Estimated by a model fitted to DFT

[estimated r2SCAN+rVV10] P63/mmc Ti3AlC2(0001) on C2/c Ta6S(100): work of separation = 3.92 J/m²